Machine-learning estimates, not calculations

{"compound": "polar orthorhombic HfO2", "system": "C-on-O substitution and the B_Hf substitutional defect side by side", "method": "estimated HSE06", "remark": "shallow levels aren't counted", "thermodynamic +3/+1 level above the valence band [eV]": 3.36}
{"compound": "corundum (Al2O3)", "system": "Cl_O-Mo_Al pair", "method": "estimated HSE06", "remark": "shallow levels aren't counted", "transition level above valence band (+2/+1) [eV]": 3.81}